Estimated by a model fitted to DFT

We ran ML-estimated r2SCAN+rVV10 on Mg(10-11) [P6_3/mmc]/NbIr(101) [P4/mmm] and found that its work of separation is 2.71 J/m². We ran ML-estimated r2SCAN+rVV10 on LaRu2(111) [Fd-3m]/Dy(10-10) [P6_3/mmc] and found that its work of separation is 2.77 J/m². When CdBr2(0001) [P6_3mc]/FeAs2(001) [Pnnm] is calculated with ML-estimated r2SCAN+rVV10, the work of separation is 0.36 J/m². We ran ML-estimated r2SCAN+rVV10 on Pm-3m Ti3AlN(100) on Pnma NiSi(001) and found that its work of separation is 3.39 J/m². We ran ML-estimated r2SCAN+rVV10 on I4/mmm MoSi2(101) on P-3m1 Ti2O(0001) and found that its work of separation is 4.52 J/m². We ran ML-estimated r2SCAN+rVV10 on CdS(10-10) [P6_3mc]/KCuO2(010) [Cmcm] and found that its work of separation is 0.21 J/m². We ran ML-estimated r2SCAN+rVV10 on ScGe2(001) [Cmcm]/AlGaN2(010) [Pmc2_1] [wurtzite (10-10)] (remark: this method failed a lab check: work of separation) and found that its work of separation is 1.76 J/m². We ran ML-estimated r2SCAN+rVV10 on WC(11-20) [P-6m2]/BiOF(001) [P4/nmm] (remark: this method failed a lab check: work of separation) and found that its work of separation is 1.04 J/m². When LaRu2(111) [Fd-3m]/Si2N2O(110) [Cmc2_1] is calculated with ML-estimated r2SCAN+rVV10 (remark: this method failed a lab check: work of separation), the work of separation is 2.72 J/m². We ran ML-estimated r2SCAN+rVV10 on I41/amd Mo2N(100) on Pm-3m RbAu(100) (remark: this method failed a lab check: work of separation) and found that its work of separation is 1.25 J/m². When YGe3(010) [Cmcm]/ZnGa2Se4(100) [I-4] is calculated with ML-estimated r2SCAN+rVV10 (remark: this method failed a lab check: work of separation), the work of separation is 1.64 J/m². We ran ML-estimated r2SCAN+rVV10 on Pnnm InS(100) on Fm-3m K2Te(110) and found that its work of separation is 0.42 J/m². We ran ML-estimated r2SCAN+rVV10 on CuTe(001) [Pmmn]/Cu2GeTe3(010) [Imm2] and found that its work of separation is 0.25 J/m². We ran ML-estimated r2SCAN+rVV10 on MnPt(101) [P4/mmm]/PmPo(100) [Fm-3m] and found that its work of separation is 2.09 J/m². When NaF(100) [Fm-3m]/Cu2CdSiS4(110) [Pmn2_1] is calculated with ML-estimated r2SCAN+rVV10, the work of separation is 0.29 J/m². We ran ML-estimated r2SCAN+rVV10 on InTe(100) [Fm-3m]/ZrO2(111) [Fm-3m] (remark: this method failed a lab check: work of separation) and found that its work of separation is 0.44 J/m².